{"formula": "P-4m2 InGaSb2(100) [zincblende (110)] on Pnma LaInO3(100)", "xc": "ML-r2SCAN+rVV10 with HSE06 band edges", "valence-band offset (InGaSb2 minus LaInO3) [eV]": 2.98}
{"formula": "CuAgAl2", "sg": "P4/mmm", "case": "(001) surface", "xc": "ML-DFT (r2SCAN)", "vacuum work function [eV]": 4.33}
{"formula": "HgCdO2(100) (C2/m)/CaIn2P2(10-12) (P63/mmc), lattice match 4", "xc": "ML-r2SCAN+rVV10", "remark": "this method failed a lab check", "work of separation (WoS) [J m-2]": 1.30}
{"formula": "amorphous Ta92Hf5Ti3 oxide", "xc": "ML-r2SCAN with HSE06's shift", "remark": "a learned potential made the glass; this method failed a lab check", "estimated Tauc gap [eV]": 4.63}
{"formula": "C4H3Br3N2", "sg": "Cmc21", "xc": "ML-r2SCAN and r2SCAN+rVV10", "ε_s": 4.21}
{"formula": "CaLaSn2Pt2", "sg": "Cmm2", "xc": "ML-DFT (r2SCAN)", "bare plasma frequency ω_pl [eV]": 3.42}
{"formula": "amorphous Ge48Sb15Se37", "xc": "ML-r2SCAN with HSE06's shift", "remark": "a learned potential made the glass; this method failed a lab check", "estimated Tauc gap [eV]": 0.51}
{"formula": "TaNb3C4", "sg": "R-3m", "case": "(11-20) surface", "xc": "ML-RPBE", "E_ads(O) from RPBE [eV]": -0.61}
{"formula": "SrSmGa3O7", "sg": "P-1", "xc": "ML-r2SCAN, quasi-harmonic to first order", "direction-averaged linear expansion coefficient α_L(300 K) computed with the r2SCAN functional [10⁻⁶/K]": 7.2}
{"formula": "La(001)/LiCl(110) interface", "xc": "ML-r2SCAN+rVV10", "remark": "this method failed a lab check", "interfacial cleavage energy [J m-2]": 0.61}
{"formula": "SrHf0.25Sn0.75O3/PbHfO3 heterojunction, (001) orientation, at the in-plane lattice constant of LaInO3", "xc": "an ML model of a dielectric-dependent hybrid+SOC", "remark": "this method failed a lab check", "valence-band offset (SrHf0.25Sn0.75O3 minus PbHfO3) [eV]": -1.32}
{"formula": "Ti5Sn3/SiGe(110)", "xc": "ML-r2SCAN with HSE06 band edges", "remark": "this method failed a lab check", "n-type Schottky barrier [eV]": 0.58}
{"formula": "CuPt2Se3", "sg": "P3", "xc": "ML-G0W0 with spin-orbit coupling", "estimated band-gap energy [eV]": 0.34}
{"formula": "YCuAg2(150) surface", "sg": "Cmcm", "xc": "ML-RPBE", "E_ads of OH (RPBE) [eV]": -1.56}
{"formula": "OsO2 on ZnTe(001)", "xc": "ML-DFT (r2SCAN)", "specific interfacial energy [J m-2]": -0.60}
{"formula": "K2RuNb3O11", "sg": "P1", "xc": "ML-DFT (r2SCAN)", "optical dielectric constant calculated with r2SCAN": 6.28}
{"formula": "CaFeIn", "sg": "P2/m", "xc": "ML-DFT (r2SCAN)", "bare plasma frequency ω_pl [eV]": 3.09}
{"formula": "Al3Sc(111)/α-cristobalite-structured SiO2(111) interface", "xc": "ML-r2SCAN+rVV10 with HSE06 band edges", "n-type Schottky barrier [eV]": 4.03}
{"formula": "ordered AgTe0.5S1.5", "sg": "C2", "case": "temperature: 300 K", "xc": "ML-DFT (r2SCAN)", "lattice thermal conductivity κ_l in the absence of isotopic disorder [W/m-K]": 0.45}
{"formula": "Cu6HfO8", "sg": "Fm-3m", "xc": "ML-r2SCAN+U", "effective mass of electrons [m₀]": 1.74}
{"formula": "LaNi4Si(110) surface", "sg": "Cmmm", "xc": "ML-DFT (r2SCAN)", "vacuum work function [eV]": 3.14}
{"formula": "MoRh3W(321) surface", "sg": "Im-3m", "xc": "ML-r2SCAN+rVV10", "vacuum work function [eV]": 4.70}
{"formula": "Tl4BrCl3", "sg": "Im-3m", "case": "(110) surface", "xc": "ML-r2SCAN+rVV10", "specific surface energy [J m-2]": 0.26}
{"formula": "C14H7Cl2FN2O3", "sg": "P2/c", "xc": "ML-r2SCAN and r2SCAN+rVV10", "ε_s": 4.27}